{"formula": "ErIr4In", "sg": "P4/m", "xc": "ML-PBEsol+SOC", "electrical resistivity at 300 K [μΩ·cm]": 94}